Neural-network predictions for known or invented materials

With ML-r2SCAN+rVV10 with HSE06 band edges, we obtain for the CaO₂H₂(0001) [P-3m1]/MgF₂(110) [P4₂/mnm] heterojunction, fit 2 a valence band discontinuity ΔEv (positive if higher in the film) of 4.59 eV. Calculations on Ia-3 Sc2O3(100) on P63mc ZnO(10-10) with ML-r2SCAN+rVV10 with HSE06 band edges yield a valence band discontinuity ΔEv (positive if higher in the film) of -0.60 eV. Calculations on the AlN(0001)A [P6₃mc]/Si(110) [Fd-3m] heterojunction, fit 3 with ML-r2SCAN+rVV10 with HSE06 band edges yield a valence band discontinuity ΔEv (positive if higher in the film) of -2.45 eV. With ML-r2SCAN+rVV10 with HSE06 band edges, we obtain for R-3m Ba3Nb2O8(0001) on F-43m GaSb(100) a valence band discontinuity ΔEv (positive if higher in the film) of -4.03 eV. With ML-r2SCAN+rVV10 with HSE06 band edges, we obtain for the MgTiO₃(01-12) [R-3]/AlAs(110) [F-43m] heterojunction a valence band discontinuity ΔEv (positive if higher in the film) of -3.51 eV. With ML-r2SCAN+rVV10 with HSE06 band edges, we obtain for the NaMgF₃(001) [Pnma]/NiWO₄(010) [P2/c] heterojunction a valence band discontinuity ΔEv (positive if higher in the film) of -3.06 eV. With ML-r2SCAN+rVV10 with HSE06 band edges, we obtain for the InGaO₃(11-20) [P6₃/mmc]/TaON(111) [P2₁/c] heterojunction a valence band discontinuity ΔEv (positive if higher in the film) of -1.03 eV. With ML-r2SCAN+rVV10 with HSE06 band edges, we obtain for the RbErS₂(10-14) [R-3m]/SrF₂(110) [Fm-3m] heterojunction, fit 2 (remark: 4f levels left out) a valence band discontinuity ΔEv (positive if higher in the film) of 4.82 eV. With ML-r2SCAN+rVV10 with HSE06 band edges, we obtain for the SrN₆(001) [Fddd]/Cu₂ZnSnSe₄(100) [I-4] heterojunction a valence band discontinuity ΔEv (positive if higher in the film) of -2.03 eV. Calculations on the TmN(100) [Fm-3m]/Al₂O₃(01-12) [R-3c] heterojunction with ML-r2SCAN+rVV10 with HSE06 band edges (remark: 4f levels left out) yield a valence band discontinuity ΔEv (positive if higher in the film) of 3.07 eV. Calculations on the SnF₃(100) [Fm-3m]/Te₄O₉(0001) [R-3] heterojunction with ML-r2SCAN+rVV10 with HSE06 band edges yield a valence band discontinuity ΔEv (positive if higher in the film) of 0.10 eV. Calculations on the Mg₃P₂(100) [Ia-3]/BiSe₂(100) [C2/m] heterojunction with ML-r2SCAN+rVV10 with HSE06 band edges yield a valence band discontinuity ΔEv (positive if higher in the film) of -0.47 eV. With ML-r2SCAN+rVV10 with HSE06 band edges, we obtain for the BaZrO₃(110) [Pm-3m]/NaBiO₃(0001) [R-3] heterojunction a valence band discontinuity ΔEv (positive if higher in the film) of 1.13 eV. Calculations on Fm-3m Na2Te(110) on Fm-3m RbI(100) with ML-r2SCAN+rVV10 with HSE06 band edges yield a valence band discontinuity ΔEv (positive if higher in the film) of 1.38 eV. With ML-r2SCAN+rVV10 with HSE06 band edges, we obtain for Cmc21 SrBi2Ta2O9(100) on R-3m LaSb5O12(10-14) a valence band discontinuity ΔEv (positive if higher in the film) of 0.12 eV. With ML-r2SCAN+rVV10 with HSE06 band edges, we obtain for the GaAs(110) [F-43m]/SnS₂(0001) [P-3m1] heterojunction a valence band discontinuity ΔEv (positive if higher in the film) of 1.87 eV. Calculations on the KAs(001) [P2₁2₁2₁]/GeTe(111) [Fm-3m] heterojunction with ML-r2SCAN+rVV10 with HSE06 band edges yield a valence band discontinuity ΔEv (positive if higher in the film) of -0.14 eV. Calculations on the HfO₂(010) [Pbca]/AlInP₂(112) [P-4m2] [zincblende (110)] heterojunction with ML-r2SCAN+rVV10 with HSE06 band edges yield a valence band discontinuity ΔEv (positive if higher in the film) of -3.47 eV. With ML-r2SCAN+rVV10 with HSE06 band edges, we obtain for the Ag₂SO₄(111) [Fddd]/Si(110) [Fd-3m] heterojunction, fit 2 a valence band discontinuity ΔEv (positive if higher in the film) of -1.98 eV. With ML-r2SCAN+rVV10 with HSE06 band edges, we obtain for the AlInAs₂(001) [P-4m2] [zincblende (100)]/BaBiO₃(111) [C2/m] heterojunction a valence band discontinuity ΔEv (positive if higher in the film) of 0.33 eV. With ML-r2SCAN+rVV10 with HSE06 band edges, we obtain for the KErS₂(10-11) [R-3m]/ZnO(0001)A [P6₃mc] heterojunction, fit 2 (remark: 4f levels left out) a valence band discontinuity ΔEv (positive if higher in the film) of 0.73 eV. With ML-r2SCAN+rVV10 with HSE06 band edges, we obtain for the CaCd₂Sb₂(10-11) [P-3m1]/RbSmS₂(10-14) [R-3m] heterojunction (remark: 4f levels left out) a valence band discontinuity ΔEv (positive if higher in the film) of 2.28 eV. With ML-r2SCAN+rVV10 with HSE06 band edges, we obtain for P21/m In6S7(001) on R3m BaTiO3(11-20) a valence band discontinuity ΔEv (positive if higher in the film) of 2.68 eV. Calculations on the Ag₂ZnSnS₄(001) [I-42m]/Ga(110) [Fd-3m] heterojunction, fit 3 with ML-r2SCAN+rVV10 with HSE06 band edges yield a valence band discontinuity ΔEv (positive if higher in the film) of -0.72 eV.